ScFeO3 (Pbcm, No. 57), neutral Va_O, O-rich by ML-r2SCAN -> E_form 4.25 eV
NiSi(001)/BaSnO3(100) by ML-r2SCAN+rVV10 (remark: this method failed a lab check) -> work of separation 2.54 J m⁻²
B2S3 (P3121), (01-11) surface, from the bulk band edges by ML-HSE06 -> IP 6.86 eV
platinum (Fm-3m, No. 225), dilute S solute by ML-r2SCAN -> dissolution energy from the elemental solute 1.76 eV
As22Ge6S57Sb15 glass by an ML model of a learned potential -> density ρ 3.37 g/cm³
amorphous SiO2/HfO2 with an oxide layer of 50% Ac and 50% Pr by ML-r2SCAN (remark: a learned potential made the glass; this method failed a lab check; the HfO2 is largely crystalline) -> shift in threshold voltage -0.619 V
junction between BaTiO3 and LaGaO3, strained to LaGaO3 (001) by an ML model of a dielectric-dependent hybrid+SOC (remark: this method failed a lab check) -> hole barrier from BaTiO3 into LaGaO3 0.41 eV
Pd(111) on top of C-terminated ζ-Fe2N-structured W2C(110) by ML-r2SCAN+rVV10 (remark: this method failed a lab check) -> work of separation 3.54 J m⁻²
Al6Mg4O13 (I-43m, No. 217) by ML-r2SCAN+rVV10 -> formation energy per atom -3.20 eV atom⁻¹
Pt3CoSe8 (R-3m, No. 166) by ML-r2SCAN+rVV10 -> predicted electronic band gap 0.00 eV
(11-20) TeAu4Si surface (P-6m2, No. 187) by ML-r2SCAN -> surface energy σ 0.37 J m⁻²
Si0.62La0.38O1.81 glass by ML-HSE06 (remark: a learned potential made the glass) -> predicted gap with tail states 5.80 eV
TaNi2Ga on AlP(001) by ML-r2SCAN with HSE06 band edges (remark: this method failed a lab check) -> ΦBn 0.67 eV
Al(110) contact on HfSe2(0001) by ML-r2SCAN+rVV10 with HSE06 band edges (remark: this method failed a lab check) -> ΦBn 0.17 eV
(0001) Tc2N surface (P-31m, No. 162) by ML-r2SCAN -> vacuum work function 5.59 eV
Ag (Fm-3m), dilute Pd solute by ML-r2SCAN -> dissolution energy from the elemental solute -0.22 eV